Rough figures, taken from calculations and perturbed at random.

When monolayer TiS3 on Ag(100) is treated with approximate r²SCAN+rVV10, the unrelaxed work of separation W_sep is 1.28 J/m².
With the approximate r²SCAN functional, the unrelaxed work of separation for the TiSi–ZrO₂ interface (remark: a learned potential made the glass) works out to 2.77 J/m².
For a Hf (10-10) contact to ML h-BN, the approximate r²SCAN+rVV10 unrelaxed work of separation W_sep is 1.50 J/m².
The approximate r²SCAN result for the unrelaxed work of separation of the largely disordered CdLu–ZrO₂ interface, with 2 O/nm² at the interface (remark: a learned potential made the glass) is 4.83 J/m².
Entry for the Pt₃Mn–SiO₂ interface (remark: a learned potential made the glass): approximate r²SCAN unrelaxed work of separation = about 0.18 J/m².
At the approximate r²SCAN level, the unrelaxed work of separation for crystalline Ru on amorphous HfSiO4 with 4.5 O/nm² between them (remark: a learned potential made the glass) is 1.61 J/m².
Turning to the IrTa–ZrO₂ interface (remark: a learned potential made the glass), the approximate r²SCAN unrelaxed work of separation amounts to 3.4 J/m².
For a Sb (01-12) contact to ML SnSe₂, approximate r²SCAN+rVV10 gives the unrelaxed work of separation W_sep as 0.72 J/m².
Our approximate r²SCAN estimate of the unrelaxed work of separation for the Nb₃W–SiO₂ interface (remark: a learned potential made the glass) is about 2.80 J/m².
Evaluating the unrelaxed work of separation for the Cr₃Si–ZrO₂ interface (remark: a learned potential made the glass) with approximate r²SCAN gives 1.86 J/m².
